# Values estimated by a neural network for materials that may not exist

Calculations on antisite iodine on the gallium sublattice (I_Ga) in ZnGaIO₆ in P1̄ (in the growth that favours it most) with ML-r²SCAN with HSE06 band edges (remark: further charges may be stable) yield a formation energy with Fermi level in mid gap of 1.00 eV.
With ML-r²SCAN+rVV10 with HSE06 band edges, we obtain for the MnF₂(110) [P4₂/mnm]/MoSe₂(0001) [P6₃/mmc] interface a valence offset (film less substrate) of -1.95 eV.